Learned estimates of DFT results for materials that may not exist.

Calculations on C15O16Cl4S2Sn (space group C2/c, No. 15) with ML-r2SCAN+rVV10 yield a hole mass of 7.3 m_e.

Calculations on the tetragonal SnO2(100)/cubic YMg(110) interface with ML-r2SCAN+rVV10 (remark: this method failed a lab check) yield a work of separation of 4.50 J/m².

With ML-r2SCAN, we obtain for C18H15IO (20-1) (space group P21, No. 4) a surface energy of 0.03 J/m².

Calculations on the (10-11) surface of ZrHf4N5 (space group R-3m) with ML-r2SCAN+rVV10 yield a work function of 3.56 eV.

Calculations on the (110) face of silver thiogallate (AgGaS2) (space group I-42d, No. 122) (from the bulk band edges) with ML-r2SCAN yield an ionization energy of 6.05 eV.

Calculations on a substitutional nitrogen impurity at the phosphorus site (N(P)) in MgP2 (space group Pna21, No. 33) with an ML model of the study of a defect (r2SCAN, against HSE06's band edges) (remark: further charges may be stable) yield a defect's formation energy in mid-gap, under the growth that favours it of 1.62 eV.

Calculations on InNb4S4 (110) (space group I4/m, No. 87) with ML-r2SCAN yield an adsorption energy of N by r2SCAN of -0.05 eV.

Calculations on VPb2IO6 (space group P21/m, No. 11) with ML-r2SCAN+U yield a hole mass of 2.28 m_e.

Calculations on Bi3AsTe6 (space group Pm, No. 6) with ML-r2SCAN yield a shear modulus of 12.0 GPa.

With ML-PBEsol, we obtain for ZrW3N6 (space group P63/mcm, No. 193) a bulk modulus of 264 GPa.

Calculations on KBr2F11 (space group I4/mcm, No. 140) with ML-HSE06 yield an electronic permittivity of 2.27.

With ML-RPBE, we obtain for Sr2RhS4 (001) (space group I41/acd, No. 142) an adsorption energy of Cl by RPBE of -0.27 eV.

With ML-HSE06, we obtain for CsBaB3O6 (space group P321) an electronic permittivity of 2.47.

Calculations on Ge as a dilute alloying solute in manganese metal (Mn) (space group I-43m, No. 217) with ML-r2SCAN yield a heat of solution from its element of -0.69 eV.

Calculations on NaReO4 (space group I41/a) with ML-r2SCAN yield a static dielectric constant of 6.8.

Calculations on Ca3La2Sn4 (space group P21/c) with ML-r2SCAN yield a predicted band gap of 0.00 eV.

With ML-r2SCAN+rVV10 with HSE06 band edges, we obtain for single-layer BiOCl/Co(0001) (remark: this method failed a lab check) an electron barrier of -0.31 eV.

With ML-r2SCAN+rVV10, we obtain for Nb13.9Zr11.2Ta5.1O69.8 glass (remark: a learned potential made the glass) a density of 5.37 g/cm³.

Calculations on Sn2Cr3F10 (space group C2/m, No. 12) with ML-r2SCAN+U yield a bulk modulus of 32.7 GPa.

Calculations on GdYTaO5 (space group Fmm2, No. 42) with ML-r2SCAN yield a shear modulus of 60 GPa.

With ML-r2SCAN+rVV10, we obtain for the cubic Fe4N(110)/cubic AlSb(100) interface, coincidence cell 2 (remark: this method failed a lab check) a work of separation of 2.63 J/m².

With ML-r2SCAN, we obtain for Ca6PS4 (space group Cmcm, No. 63) a formation energy of -2.04 eV per atom.

With ML-r2SCAN, we obtain for Sr9Li4Mg6Si9H6Rh5 (space group Amm2, No. 38) a predicted band gap of 0.00 eV.

With ML-r2SCAN+rVV10, we obtain for Rb3YSc2Se6 (space group C2/m, No. 12) an electron effective mass of 0.70 electron masses.

With ML-r2SCAN+rVV10, we obtain for Al23.8Ta7.2Si5.1O63.9 glass (remark: a learned potential made the glass) a formation energy of -3.12 eV/atom.

With ML-r2SCAN, we obtain for C19H20INO3 (space group C2/c) a formation energy of -0.15 eV per atom.

With ML-r2SCAN, we obtain for TaFe2Pt9 (space group P4/mmm, No. 123) a predicted band gap of 0.00 eV.

Calculations on the junction between β-Al1.25In0.25Ga0.5O3 and β-Al0.75In0.5Ga0.75O3, strained to β-Al0.75In0.5Ga0.75O3 (−201) with an ML model of a dielectric-dependent hybrid+SOC (remark: this method failed a lab check) yield a hole barrier from the first layer into the second of -0.35 eV.

With ML-r2SCAN with HSE06's shift, we obtain for Si29.9W7.5O23.2N39.4 glass (remark: a learned potential made the glass; this method failed a lab check) a predicted Tauc gap of 3.51 eV.

With ML-r2SCAN+rVV10 with HSE06 band edges, we obtain for P63/mmc Co(0001) on Pnma CuSbS2(001) (remark: this method failed a lab check) an electron barrier of 0.58 eV.

With ML-r2SCAN with HSE06 band edges, we obtain for the Cd2SeTe(110)/Cr3Ga interface (remark: this method failed a lab check) an electron barrier of -0.21 eV.

With ML-HSE06+SOC, we obtain for the junction between InAs1−xPx (x = 0.9375) and AlAs, strained to GaAs0.25P0.75 (110) (remark: this method failed a lab check) a hole barrier from the first layer into the second of 0.37 eV.